At the ML-DFT (r2SCAN) level, cubic Ga₆Rh₇La₄ [No. 229] shows a B_0 of 110 GPa.